Rough figures, taken from calculations and perturbed at random

When a single Sn atom replacing Hf next to an interstitial H atom in m-HfO2 is calculated with approximate HSE06, the complex binding energy for total charge +1 is 0.05 eV.

We ran approximate HSE06 on an O_C substitution paired with an O atom occupying a C site in 4H-SiC (remark: O_C–O_C(+4) may not be converged) and found that its binding energy (positive if they attract) (O_C(+2) + O_C(+2) → O_C–O_C(+4)) is -1.83 eV.

When a complex of substitutional C on the O sublattice and Ga at an Al site in α-Al2O3 (R-3c) is calculated with approximate HSE06, the complex binding energy for total charge +3 is 0.27 eV.